ML-DFT-r2SCAN gives cesium rubidium technetium fluoride (CsRbTcF6) (P-31c, #163) a mean phonon frequency of 226 cm-1.
ML-DFT-r2SCAN predicts that nickel ruthenium fluoride (NiRuF6) (R-3, #148) has a mean phonon frequency of 305 cm-1.
ML-DFT-r2SCAN gives zirconium cobalt phosphide (Zr6CoP2) (P-62m, #189) a mean phonon frequency of 183 cm-1.
ML-r²SCAN+U gives CaLaAlFeO6 (Pc) a mean phonon frequency of 342 cm-1.
ML-DFT-r2SCAN gives AsBa2NO3 (Pnma, #62) a mean phonon frequency of 306 cm-1.
ML-r²SCAN+U predicts that Sr2ZnPtO6 (P21/c) has a mean phonon frequency of 288 cm-1.
ML-DFT-r2SCAN gives niobium silicide (NbSi) (Cmcm, #63) a mean phonon frequency of 257 cm-1.
ML-DFT-r2SCAN predicts that Ba3GeH2 (Cmcm, #63) has a mean phonon frequency of 285 cm-1.
ML-DFT-r2SCAN predicts that AlGa2O9Sb3 (Pmmm, #47) has a mean phonon frequency of 359 cm-1.
ML-DFT-r2SCAN predicts that Dy5Bi10Se8S12Cl5 (P63/mmc) has a mean phonon frequency of 143 cm-1.
ML-r²SCAN+U predicts that sodium niobium chloride (Na2Nb3Cl8) (C2/m, #12) has a mean phonon frequency of 185 cm-1.
ML-DFT-r2SCAN gives Au2MgO16S4 (C2/m, #12) a mean phonon frequency of 512 cm-1.
ML-r²SCAN+rVV10 predicts that RaSrMgAs2 (Cmc21) has a mean phonon frequency of 134 cm-1.
ML-DFT-r2SCAN predicts that strontium cadmium fluoride (Sr2CdF6) (Cmce, #64) has a mean phonon frequency of 219 cm-1.
ML-r²SCAN+rVV10 gives C2H10CdCl4F2 (P21/c) a mean phonon frequency of 976 cm-1.
ML-DFT-r2SCAN gives lithium silver palladium fluoride (Li4Ag4PdF16) (C2, #5) a mean phonon frequency of 265 cm-1.
ML-r²SCAN+U predicts that NaCa3Co4O12 (P1) has a mean phonon frequency of 372 cm-1.
ML-DFT-r2SCAN predicts that O7Rb6Si2 (P2_1/c, #14) has a mean phonon frequency of 301 cm-1.
ML-DFT-r2SCAN predicts that Sc4Zr3O12 (P1) has a mean phonon frequency of 366 cm-1.
ML-DFT-r2SCAN predicts that zinc ruthenium oxide (ZnRu3O12) (P-3m1, #164) has a mean phonon frequency of 361 cm-1.
ML-DFT-r2SCAN gives titanium iron silicide (Ti4Fe4Si7) (I4/mmm, #139) a mean phonon frequency of 283 cm-1.
ML-DFT-r2SCAN predicts that ZrNiSb (F-43m) has a mean phonon frequency of 146 cm-1.
ML-DFT-r2SCAN predicts that Ni4O12Sc3Sr (R32, #155) has a mean phonon frequency of 365 cm-1.
ML-DFT-r2SCAN predicts that tungsten rhenium osmium carbide (WRe2Os2C) (P-6m2, #187) has a mean phonon frequency of 234 cm-1.
ML-r²SCAN+rVV10 predicts that MgGa2S4 (magnesium thiogallate) (R-3m, #166) has a mean phonon frequency of 236 cm-1.
ML-DFT-r2SCAN gives AlBaCrO8P (P1, #1) a mean phonon frequency of 453 cm-1.
ML-DFT-r2SCAN predicts that CaO8Si3Zn (P31m, #157) has a mean phonon frequency of 489 cm-1.
ML-r²SCAN+rVV10 predicts that Mo2S3Se (P3m1, #156) has a mean phonon frequency of 273 cm-1.
ML-DFT-r2SCAN gives sodium silver oxide (NaAgO) (I4/mmm, #139) a mean phonon frequency of 238 cm-1.
ML-DFT-r2SCAN gives Ba2Ge4O11 (Pbcm, #57) a mean phonon frequency of 379 cm-1.
ML-r²SCAN+U predicts that Ga2(SeO4)3 (R-3) has a mean phonon frequency of 420 cm-1.
ML-r²SCAN+rVV10 predicts that mercury zinc oxide (HgZnO2) (I4_1md, #109) has a mean phonon frequency of 268 cm-1.